Values estimated by a neural network for known or invented materials:

We ran ML-r²SCAN on a single iridium impurity atom in Ti in #194 and found that its enthalpy of solution from the pure element is -1.36 eV.